# Values estimated by a neural network for materials that may not exist (not calculations)

Calculations on monolayer α-In2Se3 (octahedral In down) on an IrO2(110) electrode with ML-r2SCAN+rVV10 yield an unrelaxed separation energy per unit area of 0.96 J/m^2. Calculations on monolayer WSe2 on a Ti3C2Cl2 electrode with ML-r2SCAN+rVV10 yield an unrelaxed separation energy per unit area of 0.28 J/m^2. Calculations on monolayer BiOBr on Cu3Au(111) with ML-r2SCAN+rVV10 yield an unrelaxed separation energy per unit area of 0.41 J/m^2. Calculations on monolayer SnS on Hf(0001) with ML-r2SCAN+rVV10 yield an unrelaxed separation energy per unit area of 4.50 J/m^2.